Approximate values from a learned model for known or invented materials (not calculations).

Task: estimate the ML-DFT (r2SCAN) result for RhPt3In2 (Pmc21).
Answer: energy width ΔE of the hyperbolic window 0.00 eV

Q: What does ML-DFT (r2SCAN) give for BaY3Cu4 (P4/mmm)?
A: The energy width ΔE of the hyperbolic window is 0.00 eV.

Q: What does ML-DFT (r2SCAN) give for Mg8Cu2Ag (C2/m)?
A: The energy width ΔE of the hyperbolic window is 0.00 eV.

Q: What does ML-DFT (r2SCAN) give for Fe4CoRhGe2 (P-4m2)?
A: The energy width ΔE of the hyperbolic window is 0.00 eV.